Approximate values: calculated results with some random noise added.

Density functional theory with approximate r²SCAN puts the segregation free energy at grain boundaries (ΔF_seg) for S in Co at 700 K at -1.37 eV.
According to approximate r²SCAN, the segregation free energy at grain boundaries (ΔF_seg) for Cd in Cu at 700 K equals about -0.6 eV.
For the Mo(C) alloy at 500 K, the approximate r²SCAN segregation free energy at grain boundaries (ΔF_seg) is about -2.37 eV.
For the segregation free energy at grain boundaries (ΔF_seg) of Mg in W at 900 K, approximate r²SCAN yields about -0.54 eV.
Our approximate r²SCAN estimate of the segregation free energy at grain boundaries (ΔF_seg) for the Cu(Bi) alloy at 600 K is about -1.1 eV.
For the segregation free energy at grain boundaries (ΔF_seg) of Ge in hcp Co at 550 K, approximate r²SCAN yields 0.19 eV.
What does approximate r²SCAN give for the segregation free energy at grain boundaries (ΔF_seg) of Re in Pd at 450 K? about -0.7 eV.
[approximate r²SCAN] The segregation free energy at grain boundaries (ΔF_seg) for the Au(Hg) alloy at 650 K is -0.2 eV.
When the Ti(Se) alloy at 900 K is treated with approximate r²SCAN, the segregation free energy at grain boundaries (ΔF_seg) is about -0.52 eV.
As for the Au(Ga) alloy at 650 K, the segregation free energy at grain boundaries (ΔF_seg) with approximate r²SCAN comes out at -0.23 eV.
In the case of F in Ni at 700 K, the segregation free energy at grain boundaries (ΔF_seg) from approximate r²SCAN is about -1.51 eV.
With exchange and correlation described by approximate r²SCAN, the segregation free energy at grain boundaries (ΔF_seg) for the Au(In) alloy at 550 K is about -0.40 eV.
